Estimates for ideal, clean interfaces

SrNbO3(010) (Pnma) with a LaRh(010) (Cmcm) overlayer was studied in surrogate r²SCAN+rVV10, where its W_sep equals 2.83 J/m².
Within surrogate r²SCAN+rVV10, Ce(111) on Al-ended Ti2AlC(0001) (211 MAX structure) (remark: this method has passed no lab check, and failed one on pairs that react) is found to have a W_sep of 2.52 J/m².
NaCl(100) (Fm-3m) with a Pd3Te2(110) (Cmcm) overlayer was studied in surrogate r²SCAN+rVV10 (remark: this method failed a lab check: work of separation), where its W_sep equals 0.2 J/m².
Within surrogate r²SCAN+rVV10, Cu3Sn(100) (Pmmn) with a Hf3Ge2(100) (P4/mbm) overlayer is found to have a W_sep of 2.84 J/m².
Be(0001) on Al-ended Ti2AlC(0001) (211 MAX structure) was studied in surrogate r²SCAN+rVV10 (remark: this method has passed no lab check, and failed one on pairs that react), where its W_sep equals 2.48 J/m².
Pnma LaGaO3(001) on Fd-3m Ge(110) was studied in surrogate r²SCAN+rVV10, where its W_sep equals 1.55 J/m².
Within surrogate r²SCAN+rVV10, TiSi(210) (Pnma) with an Al(100) (Fm-3m) overlayer is found to have a W_sep of 2.18 J/m².
Ti2AlN(0001) (P63/mmc) with a Ti5Si3(10-10) (P63/mcm) overlayer was studied in surrogate r²SCAN+rVV10, where its W_sep equals 4.68 J/m².